Learned estimates of DFT results for real and hypothetical materials (not first-principles results)

Eu2O2Se (space group P-3m1)
functional: ML-r²SCAN
smallest principal plasma frequency: 0.8 eV

Zr4Mg3Ir2 (space group P2/m)
functional: ML-r²SCAN
smallest principal plasma frequency: 2.3 eV

Ti4SnN2 (space group R-3m)
functional: ML-r²SCAN
smallest principal plasma frequency: 2.4 eV

Ag3SnSe4 (space group I4/mmm)
functional: ML-r2SCAN+rVV10
smallest principal plasma frequency: 3.1 eV

InSn2 (space group I4/mmm)
functional: ML-r²SCAN
smallest principal plasma frequency: 9.0 eV

WNb5Te12 (space group C2/m)
functional: ML-r2SCAN+rVV10
smallest principal plasma frequency: 1.0 eV

Y9Zr7VSn9 (space group P1)
functional: ML-r²SCAN
smallest principal plasma frequency: 1.2 eV

Ca4InV5 (space group P4/mmm)
functional: ML-r²SCAN
smallest principal plasma frequency: 0.8 eV

La3RhC4 (space group C2/m)
functional: ML-r²SCAN
smallest principal plasma frequency: 1.8 eV

Ti3Te4 (space group C2/m)
functional: ML-r²SCAN
smallest principal plasma frequency: 1.1 eV

YBaGe (space group I4/mmm)
functional: ML-r²SCAN
smallest principal plasma frequency: 0.6 eV

Ni5CuGa2 (space group Pbam)
functional: ML-r²SCAN
smallest principal plasma frequency: 3.1 eV

TaNb2VB4N4 (space group P1)
functional: ML-r²SCAN
smallest principal plasma frequency: 1.6 eV

HfTiZn2Ga2Cu2Ni3 (space group P-4m2)
functional: ML-r²SCAN
smallest principal plasma frequency: 3.1 eV

Ce2Pr3Mg3Al2Sn5 (space group P4/nmm)
functional: ML-r²SCAN
smallest principal plasma frequency: 1.1 eV

Sn6Ge8Al (space group R-3)
functional: ML-r²SCAN
smallest principal plasma frequency: 1.9 eV